Machine-learning estimates, not calculations

Calculations on the complex formed by a manganese-on-aluminum substitution and a niobium-on-aluminum substitution in wurtzite aluminum nitride (space group P6_3mc, no. 186) with estimated HSE06 (remark: shallow levels aren't counted) yield an E(0/+) - E_VBM of 3.38 eV.

Calculations on Si on Zn's site next to interstitial Co in wurtzite ZnO (space group P63mc) with ML-estimated HSE06 (remark: shallow levels aren't counted) yield an E(3+/4+) - E_VBM of 0.68 eV.